- NaSr6Al6TaO18 [C2]: ML-r2SCAN meta-GGA formation energy -3.22 eV/atom
- Tl2LiMgInGa3 [C2/m]: ML-r2SCAN meta-GGA formation energy -0.07 eV/atom
- LiRhIrGa2 [I-4m2]: ML-r2SCAN meta-GGA formation energy -0.60 eV/atom
- Pd8AlSn2 [C2/m]: ML-r2SCAN meta-GGA formation energy -0.52 eV/atom